These calculated values have been blurred a little, so none is exact

{"compound": "monoclinic HfO2", "space_group": "P21/c", "system": "single Cu interstitial paired with Si substituting for Hf at nearest-neighbour distance", "method": "approximate HSE06", "transition level above valence band (+3/+2) [eV]": 0.47}
{"compound": "wurtzite GaN", "system": "B on the Ga site beside As substituting for N", "method": "approximate HSE06", "(+2/+1) level measured from the valence band maximum [eV]": 0.13}